Machine-learning estimates, not calculations

When the first-neighbour pair formed by P on the Zn sublattice and Sn at a site normally held by Zn in zinc-blende ZnTe is calculated with ML-HSE06 (remark: shallow levels aren't counted), the +3/+1 ionization level above the VBM is 0.57 eV. We ran ML-r2SCAN on interstitial Mn diffusion in Al2O3 (C2/m) (θ-phase, charge +1) and found that its migration energy is 0.43 eV. We ran ML-estimated HSE06 on Ag on Hf's site next to Nb on Hf's site in m-HfO2 and found that its binding energy (positive if they attract) (Ag_Hf(-3) + Nb_Hf(-1) → Ag_Hf–Nb_Hf(-4)) is -0.5 eV. When one La atom in an interstitial position next to the Na-on-La substitution in rhombohedral LaAlO3 is calculated with surrogate HSE06 (remark: shallow levels aren't counted), the +1/0 level relative to the VBM is 4.82 eV. When a Ti_Zn substitution beside Sr in place of one Zn atom in wurtzite ZnO (P63mc) is calculated with surrogate HSE06 (remark: shallow levels aren't counted), the charge transition level (+2/+1) below the conduction band minimum is 0.16 eV. We ran ML-estimated HSE06 on In substituting for Ge next to Zn on the Ge sublattice in germanium and found that its binding energy (attraction positive) for In_Ge(-1) + Zn_Ge(-2) + h⁺ → In_Ge–Zn_Ge(-2) is -0.27 eV. We ran ML-predicted HSE06 on a single C atom replacing N paired with Mg occupying one Si site at nearest-neighbour distance in β-Si3N4 and found that its complex binding energy for total charge +2 is 2.73 eV. When a Cr_i interstitial paired with an extra, interstitial iron atom in Si-I is calculated with estimated HSE06, the E_B (neutral) is 0.56 eV. When a complex of the Cl interstitial and a single Ni interstitial at nearest-neighbour separation in monoclinic ZrO2 (P21/c) is calculated with ML-HSE06, the association energy for Cl_i(-1) + Ni_i(0) → Cl_i–Ni_i(-1) is 0.53 eV. When a defect pair of a beryllium interstitial defect and a vanadium interstitial defect in GaSb is calculated with surrogate hybrid DFT (HSE06) (remark: shallow levels aren't counted), the transition level ε(+1/0) measured from the VBM is 0.62 eV. When an interstitial K atom adjacent to the Mo-on-Si substitution in 4H-SiC is calculated with ML-predicted HSE06, the binding energy with pair and constituents neutral is 1.45 eV. When a complex of a Mg_Ca substitution and interstitial H in CaF2 (Fm-3m) is calculated with ML-estimated HSE06, the binding energy (positive if they attract) (Mg_Ca(0) + H_i(+1) → Mg_Ca–H_i(+1)) is 0.43 eV. We ran ML-HSE06 on C at an interstitial site next to one Li atom in an interstitial position in bulk hexagonal BN (remark: shallow levels aren't counted) and found that its energy of the +2/+1 transition above the valence band top is 0.38 eV. When Na on Ga's site next to Si on Ga's site in InGaZnO4 (P2/m) (an ordered alloy) is calculated with ML-HSE06 (remark: shallow levels aren't counted), the depth of the +1/0 level below the CBM is 2.5 eV. We ran ML-predicted HSE06 on a complex of F at a site normally held by P and H at an interstitial site at nearest-neighbour separation in zinc-blende GaP (F-43m) and found that its defect-pair binding energy for F_P(0) + H_i(-1) → F_P–H_i(-1) is 1.43 eV. We ran estimated HSE06 on an empty Ga lattice site immediately neighbouring the As_Ga substitutional defect in zinc-blende GaAs and found that its complex binding energy, As_Ga(+2) + v_Ga(-1) → As_Ga–v_Ga(+1) is 0.99 eV. When interstitial F paired with a single F interstitial at nearest-neighbour distance in C (Fd-3m) is calculated with surrogate HSE06, the stabilization energy of the pair in F_i(-1) + F_i(-1) → F_i–F_i(-2) is -0.9 eV. We ran ML-estimated HSE06 on the As_N-Sc_Al complex in wurtzite AlN (P63mc) and found that its binding energy with pair and constituents neutral is -0.05 eV. When a complex of a Li interstitial and an O atom at an interstitial site in beta-Ga2O3 is calculated with ML-estimated HSE06, the binding energy (positive if they attract) (Li_i(+1) + O_i(+1) → Li_i–O_i(+2)) is -0.18 eV. We ran ML-estimated HSE06 on a complex of one Li atom in place of a host Ce atom and a single Sn atom replacing Ce at nearest-neighbour separation in fluorite CeO2 and found that its fixed-charge binding energy for Li_Ce(+1) + Sn_Ce(0) → Li_Ce–Sn_Ce(+1) is 0.64 eV. When Al on Ge's site next to Mo on Ge's site in rutile GeO2 is calculated with estimated HSE06, the binding energy (positive if they attract) (Al_Ge(-1) + Mo_Ge(0) → Al_Ge–Mo_Ge(-1)) is 0.09 eV. When the 1NN complex of one O atom in an interstitial position with an extra Na atom between lattice sites in α-quartz SiO2 is calculated with ML-predicted HSE06, the complex binding energy, Na_i(+1) + O_i(0) → Na_i–O_i(+1) is 0.22 eV. When the interstitial Ru atom [+3] in HfSiO4 (I41/amd) (zircon-type) is calculated with ML-estimated HSE06, the long-range migration barrier is 1.51 eV. When Te migration by the interstitial mechanism in MoS2 (P63/mmc) (bulk 2H, charge +2) is calculated with ML-predicted HSE06, the activation energy for migration is 1.19 eV. When the Br_O-Ti_O complex in rutile TiO2 (P42/mnm) is calculated with ML-estimated HSE06, the equilibrium binding energy at mid-gap is 0.06 eV. We ran surrogate HSE06 on interstitial Be beside substitutional O on the P sublattice in zinc-blende InP (F-43m) and found that its binding energy with the Fermi level at the valence band's top is -0.35 eV. We ran ML-r2SCAN on Ga atom at an interstitial site in the +1 charge state in In2O3 (bixbyite) and found that its migration enthalpy is 0.94 eV. We ran ML-HSE06 on a nearest-neighbor pair of substitutional tin on the lanthanum sublattice and a phosphorus atom occupying an oxygen site in hexagonal La2O3 (remark: shallow levels aren't counted) and found that its transition level above valence band (0/-2) is 3.99 eV. We ran surrogate r2SCAN on the +1 state of Co_int in YF3 (orthorhombic) and found that its activation energy for migration is 1.35 eV. We ran ML-HSE06 on an As_O substitution paired with a N atom occupying an O site in rock-salt MgO and found that its defect-pair binding energy for As_O(0) + N_O(0) → As_O–N_O(0) is 1.29 eV. We ran ML-estimated HSE06 on Hf substituting for Sc and one Nb atom in place of a host Sc atom on neighbouring sites in bixbyite Sc2O3 (remark: shallow levels aren't counted) and found that its transition level above valence band (+2/+1) is 3.95 eV.